{"compound": "(0001)-oriented hexagonal Mo4N3 surface", "space_group": "P63/mmc, hexagonal", "method": "ML-r2SCAN meta-GGA", "surface formation energy [J/m2]": 2.2}
{"compound": "(110)-oriented tetragonal La3Ta2N5Se2 surface", "space_group": "I4/mmm, tetragonal", "method": "ML-r2SCAN meta-GGA", "surface formation energy [J/m2]": 1.1}
{"compound": "(10-10)-oriented hexagonal YIn2 surface", "space_group": "P6/mmm, hexagonal", "method": "ML-r2SCAN meta-GGA", "surface formation energy [J/m2]": 1.0}
{"compound": "(001)-oriented orthorhombic Sc6PdGa5 surface", "space_group": "Cmmm, orthorhombic", "method": "ML-r2SCAN meta-GGA", "surface formation energy [J/m2]": 1.5}
{"compound": "(30-31)-oriented hexagonal YRh2Zn3 surface", "space_group": "P6/mmm, hexagonal", "method": "ML-r2SCAN meta-GGA", "surface formation energy [J/m2]": 1.5}
{"compound": "K3Sn8Y3", "space_group": "Immm", "system": "(111) surface", "method": "ML-r2SCAN+rVV10", "surface formation energy [J/m2]": 0.6}
{"compound": "Zn2SiS4", "space_group": "C2221", "system": "(011) surface", "method": "ML-r2SCAN+rVV10", "surface formation energy [J/m2]": 0.6}
{"compound": "(100)-oriented tetragonal Sc2AsSe surface", "space_group": "I41/amd, tetragonal", "method": "ML-r2SCAN meta-GGA", "surface formation energy [J/m2]": 0.6}